Estimates, from a fitted model

For each compound: ML-estimated Debye θ [kelvins]; ML-estimated enthalpy of formation from the elements [eV atom⁻¹]; ML-estimated bulk modulus [GPa]; ML-estimated hardness [GPa]; ML-estimated thermal conductivity k [W/(m K)]
W₃Re₂P₃ (tungsten rhenium phosphide) = 360 -0.35 280 12 17
Al2(MnSi)3 = 580 -0.32 130 9 4.7
Zn0.12Mg0.88S = 490 -1.64 75 2.5 2.9
MnRhSi (manganese rhodium silicide) = 400 -0.64 150 7.4 10
LaLiS₂ (lanthanum lithium sulfide) = 310 -2.12 54 2.6 1.8
MnPI [P-62m] = 230 -0.48 27 2.9 2.7
NiGa₅Fe intermetallic = 360 -0.26 110 5.6 18
BaCu₃Ru₄O₁₂ (barium copper ruthenium oxide) [#204] = 470 -1.29 220 13 5.4
La₅CuPb₃ intermetallic = 160 -0.66 47 2.4 1.3
P₂Se = 210 -0.14 14 2.0 5.9
LiSmS₂ (lithium samarium sulfide) = 310 -2.07 49 2.5 2.1
Sn0.98Ga0.02 = 200 -0.03 50 0.8 36
Ni₁.₂₂₅Co₀.₀₂₅Ge (nickel cobalt germanide) [#198] = 370 -0.30 160 6.2 13
Li₂.₅₅Cu₀.₄₅Bi intermetallic = 240 -0.47 35 1.9 7.5
LaCo₂ intermetallic = 210 -0.10 100 3.6 11
EuCuSb₂ (europium copper antimonide) = 190 -0.69 52 2.2 10